Surrogate-model predictions

With estimated HSE06, we obtain for Li on Hf's site next to Zn on Hf's site in HfZrO4 (space group Pc) (an ordered alloy) (remark: shallow levels aren't counted) a -1/-2 level relative to the VBM of 1.45 eV.